Estimates for ideal, clean interfaces

We ran ML-predicted r2SCAN+rVV10 on Ce(111) on Ta2O5(100) (B-type pentoxide structure) (remark: this method failed a lab check: a work of adhesion's change between two substrates) and found that its work of separation is 1.98 J/m².

When a film of tetragonal Zr₅Te₄(110) on cubic RhSi(110) is calculated with ML-predicted r2SCAN+rVV10, the work of separation is 1.27 J/m².

We ran ML-predicted r2SCAN+rVV10 on a film of tetragonal Sr₂TiO₄(001) on trigonal AgScSe₂(101̄0) and found that its work of separation is 0.43 J/m².

When Sc(0001) on TiSi-ended Ti5Si3(10−11) (Mn5Si3 structure) is calculated with ML-predicted r2SCAN+rVV10 (remark: this method has passed no lab check, and failed one on pairs that react), the work of separation is 3.15 J/m².

We ran ML-predicted r2SCAN+rVV10 on a film of bcc W(110) on tetragonal MnF₂(100) (remark: this method failed a lab check: work of separation) and found that its work of separation is 1.54 J/m².

We ran ML-predicted r2SCAN+rVV10 on Pm-3n V3Sb(110) on Aea2 Si2CN4(100) (remark: this method failed a lab check: work of separation) and found that its work of separation is 3.16 J/m².

We ran ML-predicted r2SCAN+rVV10 on a film of cubic LaMg(110) on rhombohedral RbLaSe₂(101̄4) (remark: this method failed a lab check: work of separation) and found that its work of separation is 0.67 J/m².

When Fm-3m DyH2(110) on P-31m PbSb2O6(10-11) is calculated with ML-predicted r2SCAN+rVV10 (remark: this method failed a lab check: work of separation), the work of separation is 2.49 J/m².

When Pnma Ni2Si(001) on R-3 BaSnF6(01-12) is calculated with ML-predicted r2SCAN+rVV10 (remark: this method failed a lab check: work of separation), the work of separation is 0.76 J/m².

When Amm2 BaTiO3(010) on C2/m Gd3BiO3(100) is calculated with ML-predicted r2SCAN+rVV10, the work of separation is 1.63 J/m².

We ran ML-predicted r2SCAN+rVV10 on a film of cubic GaAs(100) on orthorhombic SrHfO₃(010) and found that its work of separation is 1.4 J/m².

We ran ML-predicted r2SCAN+rVV10 on a film of hexagonal TaB₂(101̄2) on pyrite-type RuTe₂(110) (remark: this method failed a lab check: work of separation) and found that its work of separation is 2.73 J/m².